Machine-learning estimates, not calculations

Formula; Symmetry; System; Method; Migration barrier [eV]
tetragonal ZrO2; -; diffusion of interstitial ruthenium, charge state +2; surrogate r2SCAN meta-GGA; 2.81
Si; -; diffusion of interstitial aluminum, charge state -1; ML-estimated HSE06 hybrid DFT; 1.09
ZnO; P63mc; Br migration by the interstitial mechanism, wurtzite, charge +3; estimated HSE06 hybrid DFT; 1.03
corundum Al2O3; -; diffusion of the Te(O)-V(O) complex, charge state +2; ML-estimated r2SCAN meta-GGA; 3.41
GaSb; -; diffusion of interstitial oxygen, charge state -2; ML-r2SCAN meta-GGA; 1.54
4H-SiC; -; diffusion of interstitial cadmium, charge state +2; estimated r2SCAN meta-GGA; 1.29
tetragonal SnO; -; diffusion of interstitial chromium, charge state +1; ML-estimated HSE06 hybrid DFT; 0.63
AlN; -; diffusion of interstitial bismuth, charge state +3; ML-r2SCAN meta-GGA; 1.83
wurtzite BeO; -; diffusion of interstitial tantalum, charge state +5; surrogate r2SCAN meta-GGA; 3.36
Cu2O; Pn-3m; Co migration by the interstitial mechanism, cuprite, charge +3; surrogate r2SCAN meta-GGA; 0.93
MgO; Fm-3m; Sn migration by the interstitial mechanism, rock-salt, charge 0; ML-predicted HSE06 hybrid DFT; 0.67
CdTe; F-43m; C migration by the interstitial mechanism, zinc-blende, charge -2; estimated HSE06 hybrid DFT; 1.01
Ag; Fm-3m; Bi migration by the vacancy mechanism, fcc, on Ag's site, paired with a vacancy of Ag; ML-r2SCAN meta-GGA; 0.74
zinc-blende ZnS; -; diffusion of interstitial palladium, charge state 0; ML-HSE06 hybrid DFT; 0.59
monoclinic HfO2; -; diffusion of interstitial tellurium, charge state +2; surrogate HSE06 hybrid DFT; 2.4
GaAs; -; diffusion of interstitial hafnium, charge state +1; ML-predicted r2SCAN meta-GGA; 1.95
GaP; -; diffusion of interstitial manganese, charge state +1; ML-HSE06 hybrid DFT; 0.58
bixbyite In2O3; -; diffusion of interstitial hydrogen, charge state +1; ML-r2SCAN meta-GGA; 0.94
BAs; F-43m; vanadium migration by the interstitial mechanism, zinc-blende, charge 0; ML-r2SCAN meta-GGA; 2.64
NiSi; Pnma; F migration by the vacancy mechanism, orthorhombic, on Si's site, paired with a vacancy of Si; estimated r2SCAN meta-GGA; 1.48
Ga2O3; C2/m; Ta migration by the interstitial mechanism, β-phase, charge +4; ML-r2SCAN meta-GGA; 1.49
Pt; -; diffusion of the S(Pt)-V(Pt) complex; surrogate r2SCAN meta-GGA; 0.71
ZnTe; F-43m; Nb migration by the vacancy mechanism, zinc-blende, on Zn's site, paired with a vacancy of Zn, charge 0; ML-r2SCAN meta-GGA; 1.52
garnet Y3Al5O12; -; diffusion of interstitial beryllium, charge state +2; ML-estimated HSE06 hybrid DFT; 0.87
zircon-type HfSiO4; -; diffusion of the N(O)-V(O) complex, charge state 0; ML-HSE06 hybrid DFT; 3.33
β-Si3N4; -; diffusion of interstitial tin, charge state +4; ML-predicted r2SCAN meta-GGA; 0.45
TiC; Fm-3m; As migration by the vacancy mechanism, rock-salt, on Ti's site, paired with a vacancy of Ti; ML-estimated r2SCAN meta-GGA; 4.77
GaN; P63mc; O migration by the interstitial mechanism, wurtzite, charge -2; estimated HSE06 hybrid DFT; 1.7
AlAs; -; diffusion of interstitial zinc, charge state +2; estimated HSE06 hybrid DFT; 0.69
anatase TiO2; -; diffusion of the F(O)-V(O) complex, charge state +3; ML-predicted r2SCAN meta-GGA; 1.25
fluorite-type CaF2; -; diffusion of the Y(Ca)-V(Ca) complex, charge state -1; ML-predicted r2SCAN meta-GGA; 2.83
bulk 2H-WS2; -; diffusion of interstitial tantalum, charge state -1; ML-predicted HSE06 hybrid DFT; 1.62